formula & space group & system & functional & result \\
\hline
Mg5Ir6Au intermetallic & Cmmm & - & ML-r2SCAN & plasmonic quality factor −ε1/ε2 at 633 nm 0.55 \\
CdMgSe2 & Cm & - & ML-r2SCAN & r2SCAN Eg w/o SOC 2.08 eV \\
N20H30Se & C2 & - & ML-r2SCAN+rVV10 shifted to the HSE06 gap & RI (long-wavelength limit) 1.67 \\
scandium ruthenium silicide (Sc2Ru3Si) & R-3m & - & ML-r2SCAN & largest sphere-integrated spin magnetic moment 0.54 μ_B \\
thorium zirconium oxide (ThZrO4) & I41/amd & - & ML-r2SCAN+U & electron effective mass in the ab plane 0.96 m_0 \\
Ca2AuAl intermetallic & P4/mmm & - & ML-r2SCAN & P-wave velocity VP 3.92 km/s \\
barium nickel germanide (BaNiGe2) & Cmcm & - & ML-r2SCAN & specific isochoric heat capacity cv at T = 298 K 0.280 kJ/(kg K) \\
Ca3In4Ge4 & Immm & - & ML-r2SCAN & solar absorptivity of the opaque material 38.5 % \\
TiSbN3 & C2/c & - & ML-r2SCAN & cohesive energy (E_coh) 4.78 eV per atom \\
Sc4Mg5 intermetallic & I4/mmm & - & ML-r2SCAN & colour parameter L* 82.0 \\
Mo2O4(P2O7) & Pnma & - & ML-r2SCAN & r2SCAN Eg w/o SOC 2.97 eV \\
Ti3Rh5 intermetallic & Ibam & neutral v_Rh defect, Rh-rich & ML-r2SCAN & formation energy of the unrelaxed defect 2.43 eV \\
Sr2Au6Zn3 intermetallic & P21 & - & ML-r2SCAN & smallest principal Drude plasma energy ħω_p 3.82 eV \\
CdS(110) (F-43m)/CuGaSe2(110) (I-42d) heterostructure & - & - & ML-r2SCAN+rVV10 with HSE06 band edges & conduction band offset of CdS with respect to CuGaSe2 -0.43 eV \\
yttrium gold selenide (Y7Au2Se2) & Imm2 & - & ML-r2SCAN & DOS at the Fermi level 0.61 per eV per atom \\
mercury gallium aluminum telluride (HgGaAlTe4) & I-4 & - & ML-r2SCAN+rVV10 and r2SCAN & maximum TSM electromechanical coupling k² 0.8 % \\
Mn3Ir2PdRh7 intermetallic & R-3m & - & ML-r2SCAN & elastic constant C33 414 GPa \\
MgRh2Te3Ge2 & P3m1 & - & ML-r2SCAN & reflectivity at the bottom of the spectral dip 43.9 % \\
RuSe2 & Pa-3 & - & ML-r2SCAN & ionic contribution to the dielectric constant 4.8 \\
francium cerium sulfide (FrCe4S5) & I4/m & - & ML-r2SCAN+U & volume 27.1 Å³/atom \\
TaZnAl2 intermetallic & Pmma & - & ML-r2SCAN & B/G ratio 1.59 \\
Sc4Ag2GaAl & R-3m & - & ML-r2SCAN & spectral reflectance R(λ) at 450 nm 43.3 % \\
Ho2Ni(SO4)2(TeO3)2 & P-1 & - & ML-r2SCAN & elastic constant C11 111 GPa \\
Pm-3m SrZrO3(100) on P63mc CdSe(10-10), fit 2 & - & - & ML-r2SCAN+rVV10 with HSE06 band edges & conduction band offset of SrZrO3 with respect to CdSe 2.08 eV \\